Estimates for ideal, clean interfaces

Q: What does ML-predicted r2SCAN+rVV10 give for CuZn(110) on HfSi2(111) (C49 structure) (remark: this method has passed no lab check, and failed one on pairs that react)?
A: The work of separation W_sep is 2.57 J/m^2.